Within ML-r²SCAN, Cu3(AsO4)2 [C2/c] is found to have an electron band mass of 9.4 m₀.

Within ML-r²SCAN, ekanite (Ca2ThSi8O20) is found to have an electron band mass of 0.54 m₀.

Within ML-r2SCAN+U, K2PuF6 [C2/m] is found to have an electron band mass of 26.2 m₀.

C6H15F4NS [P-1] was studied in ML-r2SCAN+rVV10, where its electron band mass equals 7.7 m₀.

Mg2Cr3VO8 [R-3m] was studied in ML-r2SCAN+U, where its electron band mass equals 6.1 m₀.

Within ML-r2SCAN+rVV10, Tl2Pb3NpN6 [C2/m] is found to have an electron band mass of 1.24 m₀.

BaAg4S3 [Pnma] was studied in ML-r²SCAN, where its electron band mass equals 0.255 m₀.

Within ML-r²SCAN, LiInP2O7 [P2_1/c] is found to have an electron band mass of 0.57 m₀.